Machine-learning estimates, not calculations

Crystal	Method	Remark	Work of separation [J m-2]
cubic TiW(100) [bcc (100)] on hexagonal Tm(0001)	ML-r²SCAN+rVV10	-	3.19
hexagonal BaAgP(0001) on hexagonal Na3Sb(0001)	ML-r²SCAN+rVV10	-	1
orthorhombic YGe(111) on cubic K2PtCl6(110)	ML-r²SCAN+rVV10	this method failed a lab check: work of separation	1.42
orthorhombic TiB(001) on cubic BaO(100)	ML-r²SCAN+rVV10	this method failed a lab check: work of separation	1.54
P63/mmc VP(10-10) on C2/m TaSb2(001)	ML-r²SCAN+rVV10	-	2.41
trigonal TiTe2(0001) on orthorhombic Cr3C(001)	ML-r²SCAN+rVV10	-	2.04
I4/mmm In(001) on F-43m GaSb(100)	ML-r²SCAN+rVV10	this method failed a lab check: work of separation	1
cubic MgAl2O4(110) on orthorhombic LaInO3(100)	ML-r²SCAN+rVV10	-	2.28
C2/m CuAl(001) on Pnnm NiSb2(010)	ML-r²SCAN+rVV10	-	1.68
P42/nmc HfO2(001) on I4mm BaSrTi2O6(110) [perovskite (100)]	ML-r²SCAN+rVV10	-	1.55
cubic Ag(111) on tetragonal PtS(112)	ML-r²SCAN+rVV10	this method failed a lab check: work of separation	1.65
orthorhombic LaRh(010) on orthorhombic Ca2Si(001)	ML-r²SCAN+rVV10	this method failed a lab check: work of separation	1.16
Zn(0001)/ZrO2(100) (polar orthorhombic hafnia structure) interface	ML-r²SCAN+rVV10	this method failed a lab check: a work of adhesion's change between two substrates	0.57
cubic Ni(100) on tetragonal WO3(001)	ML-r²SCAN+rVV10	this method failed a lab check: work of separation	1.16
hexagonal Nb5N6(0001) on cubic LuS(100)	ML-r²SCAN+rVV10	-	1.37
tetragonal TiGa3(101) on hexagonal Tc(10-10)	ML-r²SCAN+rVV10	-	3.94